Machine-learning estimates, not calculations

| Crystal | Symmetry | System | Theory | Migration barrier [eV] |
|---|---|---|---|---|
| HfO2 | Pca21 | Pd migration by the interstitial mechanism, polar orthorhombic, charge 0 | surrogate HSE06 | 1.17 |
| zinc-blende CdTe | - | vacancy-mediated oxygen diffusion on the tellurium sublattice, net charge 0 | surrogate r2SCAN | 1.71 |